Estimates, from a fitted model

Columns: ML-estimated lattice thermal conductivity [W/(m K)]; ML-estimated volume per atom [Å³ per atom]; ML-estimated highest optical phonon frequency [wavenumbers]; ML-estimated energy of formation [eV/atom]
NbSiSb = 12 18.0 370 -0.49
Cu<sub>0.01</sub>Bi<sub>2</sub>Te<sub>2</sub>Se<sub>0.95</sub>S<sub>0.05</sub> = 0.8 32 160 -0.21
CaInGaSe<sub>4</sub> = 1.1 27 280 -1.12
Na11Zn2P5 = 1.2 25 350 -0.50
Lu3In4Pt3 = 2.8 21 190 -0.88
Ta0.81CoYb0.05Sb0.95 = 2.8 17.4 290 -0.32
Sr<sub>2</sub>LaMoO<sub>6</sub> = 1.9 14.7 750 -2.99
Mo<sub>0.47</sub>W<sub>0.53</sub>Ge<sub>2</sub> = 7.5 15.3 280 -0.10
Rb<sub>4</sub>Al<sub>3</sub>Te<sub>16</sub> = 0.74 37 310 -0.61
Ca0.368Eu0.552Os4Sb12.04 = 1.6 24 240 -0.22
Mg3GaSb3 = 2.0 28 270 -0.36
MgAg<sub>0.95</sub>Sb<sub>0.85</sub>As<sub>0.15</sub> = 0.9 22 220 -0.29
AgAlSnSe<sub>4</sub> = 1.3 26 360 -0.60
Ba<sub>0.29</sub>Sr<sub>0.71</sub>Pb<sub>3</sub> = 0.9 32 130 -0.43
CdTe0.56S0.44 = 3.4 29 280 -0.61
Bi6 Dy1 Ge1 Rb1 S13 = 0.56 25 370 -0.66
Ba<sub>2</sub>Ca = 1.5 56 120 -0.05
ZrMgSb = 4.6 23 280 -0.67
Ir0.6298Rh0.0402Se2 = 6.7 19.7 270 -0.39
ScPS = 8 16.9 380 -1.58
Te<sub>0.94</sub>Ge<sub>0.06</sub>RuSb<sub>2</sub> = 1.5 24 230 -0.29
Sr3Mg6Tb2Sb8 = 2.3 30 250 -0.92
W<sub>0.92</sub>V<sub>0.08</sub>S<sub>2</sub> = 53 17.7 460 -0.87
OsPdSb6 = 1.7 24 210 -0.23
Be<sub>3</sub>P<sub>2</sub> = 21 12.8 680 -0.49
CsAsSe<sub>6</sub> = 0.55 31 300 -0.38
Re<sub>5</sub>AlSb<sub>2</sub> = 4.7 16.3 340 0.04
Ge1.01S0.9Se0.1 = 2.0 21 320 -0.34
Ba<sub>5</sub>In<sub>2</sub>Bi<sub>6</sub> = 0.63 38 140 -0.86
CdAgSb = 0.75 23 140 -0.06
SiBi0.3In0.7Te3 = 0.71 32 480 -0.27
K<sub>2</sub>P<sub>2</sub>S<sub>6</sub> = 1.1 26 590 -0.80